# Neural-network predictions for known or invented materials

* junction between Pb0.5Sr0.5SnO3 and CaGe0.5Sn0.5O3, pseudomorphic on KTa0.5Sb0.5O3(001): an ML model of a dielectric-dependent hybrid+SOC (remark: this method failed a lab check) conduction band offset Ec(CaSn0.5Ge0.5O3) − Ec(Sr0.5Pb0.5SnO3) -0.17 eV